Estimates, from a fitted model

# ML-estimated Debye temperature [kelvin]; ML-estimated thermal conductivity [W/(cm K)]; ML-estimated shear modulus μ [GPa]; ML-estimated enthalpy of formation from the elements [eV/atom]
Ba0.26K0.74, 87.5 0.32 1.5 0.03
DyV2, 199 0.08 23 0.04
CeLa2Ge2, 213 0.011 28 -0.9
tantalum trioxide (TaO₃), 413 0.067 90 -2.9
CRe₂SiTb, 335 0.15 90 -0.51
LuP₂Pt₄, 218 0.08 50 -0.9
Mn₀.₈Sc₀.₂, 406 0.075 66 -0.18
LuMn₆Ga₀.₂₉Ge₅.₇₁, 455 0.039 90 -0.30
CeCoSe [Pnma], 251 0.028 38 -1.2
HfRh2In [I4/mmm], 307 0.39 75 -0.9
V₀.₇₇₆Mo₀.₁₉₄Sb₂, 262 0.021 47 -0.15
CaLa₇O₁₀P, 368 0.022 52 -3.5
K2Co3As3, 248 0.10 25 -0.37
Pd₀.₀₅Ni₀.₉₅ [Fm3̄m], 446 1.5 80 -0.02
Rh₇Sc₄Zn₆, 336 0.51 57 -0.69
V0.3Nb0.7 [Im-3m], 289 0.27 38 -0.02